# Estimates from a network trained on simulations for materials that may not exist

According to ML-r²SCAN with HSE06 band edges, the point defect H_S in Pt4InCsS6 (C2) (remark: further charges may be stable) has a donor level (+1/0) above E_v of 1.00 eV.
According to ML-r²SCAN+rVV10, two-layer Ta3SI7 (remark: this method failed a lab check) has an energy per unit area required to separate the layers of 0.262 J m⁻².